Surrogate-model predictions

| Formula | Theory | Remark | Result |
|---|---|---|---|
| P63/mmc Hf2S(0001) on Fm-3m InTe(111) | surrogate r²SCAN+rVV10 | - | work of interfacial separation 2.6 J/m^2 |
| P-31c Ti3O(0001) on P63/mmc TaS2(0001) | surrogate r²SCAN+rVV10 | - | work of interfacial separation 3.4 J/m^2 |
| VTc(110) (Pm-3m)/Ti2N(110) (P42/mnm) junction | surrogate r²SCAN+rVV10 | - | work of interfacial separation 4.2 J/m^2 |
| TiW(100) (Fd-3m) [bcc (100)]/Ti2AlN(10-10) (P63/mmc) junction | surrogate r²SCAN+rVV10 | - | work of interfacial separation 2.3 J/m^2 |
| Os(0001)/NiSi(210) (MnP type) stack | surrogate r²SCAN+rVV10 | this method has passed no lab check, and failed one on pairs that react | work of separation (WoS) 4.1 J/m^2 |
| YF3(010) (Pnma)/ZnSnSb2(110) (I-42d) junction | surrogate r²SCAN+rVV10 | - | work of interfacial separation 0.3 J/m^2 |
| I4/mmm TiH2(101) on Cmcm BaZnOS(110) | surrogate r²SCAN+rVV10 | this method failed a lab check: work of separation | work of interfacial separation 1.4 J/m^2 |
| P42/mnm IrO2(100) on Fd-3m Ge(110) | surrogate r²SCAN+rVV10 | this method failed a lab check: work of separation | work of interfacial separation 2.5 J/m^2 |
| Nb3Si2(100) (P4/mbm)/ScSi(010) (Cmcm) junction | surrogate r²SCAN+rVV10 | - | work of interfacial separation 3 J/m^2 |
| Sc2C(10-10) (P-3m1)/BaGeO3(001) (P212121) junction | surrogate r²SCAN+rVV10 | this method failed a lab check: work of separation | work of interfacial separation 1.6 J/m^2 |
| Sb(0001) (R-3m)/DyH2(110) (Fm-3m) junction | surrogate r²SCAN+rVV10 | - | work of interfacial separation 0.7 J/m^2 |
| Nb(100) (Im-3m)/Co2AlSi2(0001) (P-3m1) junction | surrogate r²SCAN+rVV10 | - | work of interfacial separation 4.4 J/m^2 |
| YN(100) (Fm-3m)/GeO2(10-11) (P3121) junction | surrogate r²SCAN+rVV10 | - | work of interfacial separation 1.8 J/m^2 |
| TiSi(210) (Pnma)/InBi(001) (P4/nmm) junction | surrogate r²SCAN+rVV10 | - | work of interfacial separation 0.9 J/m^2 |
| Ti(0001) (P63/mmc)/Mn2Au(001) (I4/mmm) junction | surrogate r²SCAN+rVV10 | - | work of interfacial separation 3.9 J/m^2 |
| P-6m2 NbN(10-10) on Pm-3n W(110) | surrogate r²SCAN+rVV10 | - | work of interfacial separation 4 J/m^2 |
| TiGa3(101) (I4/mmm)/K3P(0001) (P63/mmc) junction | surrogate r²SCAN+rVV10 | this method failed a lab check: work of separation | work of interfacial separation 0.7 J/m^2 |
| Ru(10-10) (P63/mmc)/MgAu(100) (Pm-3m) junction | surrogate r²SCAN+rVV10 | - | work of interfacial separation 3.3 J/m^2 |
| Pd2B(110) (Pnnm)/Ta3S2(010) (Aem2) junction | surrogate r²SCAN+rVV10 | - | work of interfacial separation 0.9 J/m^2 |
| Co(0001) (P63/mmc)/ScB12(111) (Fm-3m) junction | surrogate r²SCAN+rVV10 | - | work of interfacial separation 5.7 J/m^2 |
| LaRh2(100) (Fd-3m)/Al(100) (Fm-3m) junction | surrogate r²SCAN+rVV10 | - | work of interfacial separation 3.9 J/m^2 |
| Ru(0001) (P63/mmc)/MgCN2(01-12) (R-3m) junction | surrogate r²SCAN+rVV10 | this method failed a lab check: work of separation | work of interfacial separation 0.9 J/m^2 |
| Fm-3m Ir(100) on I-43m Li3NbO4(100) | surrogate r²SCAN+rVV10 | this method failed a lab check: work of separation | work of interfacial separation 1 J/m^2 |
| P-6m2 TaN(11-20) on Cmcm Pd3S(110) | surrogate r²SCAN+rVV10 | - | work of interfacial separation 3.3 J/m^2 |
| Pm-3m FeNi3(100) on Fm-3m Au(111) | surrogate r²SCAN+rVV10 | - | work of interfacial separation 3.5 J/m^2 |
| Ca4Al6O13(100) (I-43m)/ZnSe2(100) (Pa-3) junction | surrogate r²SCAN+rVV10 | - | work of interfacial separation 0.7 J/m^2 |
| Zr9S2(001) (I41/amd)/ZrSiS(001) (P4/nmm) junction | surrogate r²SCAN+rVV10 | - | work of interfacial separation 2.3 J/m^2 |
| SrSe(100) (Fm-3m)/Ca2AsI(0001) (R-3m) junction | surrogate r²SCAN+rVV10 | - | work of interfacial separation 0.2 J/m^2 |
| P63/mmc Dy(10-10) on R-3m RbTmS2(0001) | surrogate r²SCAN+rVV10 | this method failed a lab check: work of separation | work of interfacial separation 1 J/m^2 |
| LaRu2(110) (Fd-3m)/Dy2O3(110) (Ia-3) junction | surrogate r²SCAN+rVV10 | this method failed a lab check: work of separation | work of interfacial separation 2.1 J/m^2 |
| Fd-3m Ge(110) on P63/mmc YSF(10-10) | surrogate r²SCAN+rVV10 | - | work of interfacial separation 0.7 J/m^2 |
| B13C2(01-12) (R-3m)/Bi2TeO6(010) (Cmce) junction | surrogate r²SCAN+rVV10 | this method failed a lab check: work of separation | work of interfacial separation 3.9 J/m^2 |